Estimates for ideal, clean interfaces

| formula | functional | remark | work of interfacial separation [J/m²] |
|---|---|---|---|
| trigonal CaMg<sub>2</sub>Sb<sub>2</sub>(10-11) with an orthorhombic BaSiO<sub>3</sub>(001) overlayer | estimated r2SCAN+rVV10 | - | 0.71 |
| cubic RbBr(100) with a fcc Pd(111) overlayer | estimated r2SCAN+rVV10 | this method failed a lab check: work of separation | 0.55 |
| Fd-3m Ge(111) on P63/mmc WSe2(0001) | estimated r2SCAN+rVV10 | - | 0.41 |
| matlockite-type PbBrF(001) with a cubic PtAl(110) overlayer | estimated r2SCAN+rVV10 | this method failed a lab check: work of separation | 0.56 |